Rough figures, taken from calculations and perturbed at random

Crystal, Space group, Case, Functional, Remark, Result
β-trisilicon tetranitride, -, H-Si pair (Hᵢ–Si_N), approximate HSE06, -, ε(+2/0) − E_v 1.38 eV
Ti, P63/mmc, "In migration by the vacancy mechanism, hcp, on Ti's site, paired with a vacancy of Ti", approximate r2SCAN, -, (0 0 1) in-plane migration barrier 0.34 eV
α-aluminium oxide, -, Y-Hf pair (Y_Al–Hf_Al), approximate HSE06, some electrons of Hf_Al–Y_Al(-3) may be the host's own; some electrons of Hf_Al(-2) may be the host's own, "pairing energy (Hf_Al⁻² + Y_Al⁰ + e⁻ → (Hf_Al-Y_Al)⁻³, positive means attraction) 1.06 eV"
monoclinic HfO2, P21/c, Al on Hf's site next to N on O's site, approximate HSE06, -, "pairing energy (Al_Hf⁻¹ + N_O⁺⁴ → (Al_Hf-N_O)⁺³, positive means attraction) 2.57 eV"
ZB gallium monoarsenide, -, Ga-C pair (Ga_As–C_As), approximate HSE06, -, "pairing energy (C_As⁻¹ + Ga_As⁰ → (C_As-Ga_As)⁻¹, positive means attraction) 0.68 eV"
diamond cubic elemental silicon, Fd3̄m, F-Zn pair (Fᵢ–Zn_Si), approximate HSE06, -, ε(+1/0) − E_v -0.44 eV
cubic scandium(III) oxide, -, H-vacancy pair (Hᵢ–V_Sc), approximate HSE06, -, ε(−2/−4) − E_v 5.24 eV
4H-carborundum, P6₃mc, F-Be pair (Fᵢ–Be_Si), approximate HSE06, Be_Si–F_i can rearrange into a lower defect, "pairing energy (neutral defects, positive means attraction) 4.21 eV"
cubic yttrium(III) oxide, Ia3̄, F-Ca pair (F_O–Ca_Y), approximate HSE06, -, "pairing energy (Ca_Y⁻¹ + F_O⁺¹ → (Ca_Y-F_O)⁰, positive means attraction) 0.77 eV"
2H-tungsten(IV) selenide, -, Re-O pair (Re_W–O_Se), approximate HSE06, the donor level of Re_W is probably too deep, "pairing energy (O_Se⁰ + Re_W⁻¹ → (O_Se-Re_W)⁻¹, positive means attraction) -0.3 eV"
rhombohedral perovskite lanthanum aluminum oxide, -, vacancy-Mg pair (V_La–Mg_Al), approximate HSE06, the host may rearrange around Mg_Al–v_La(0), "pairing energy (Mg_Al⁰ + V_La⁰ → (Mg_Al-V_La)⁰, positive means attraction) 1.2 eV"
zinc-blende ZnSe, F4̄3m, H-vacancy pair (Hᵢ–V_Se), approximate HSE06, at or just beyond a band edge in HSE06, ε(+3/+1) − E_v 0.14 eV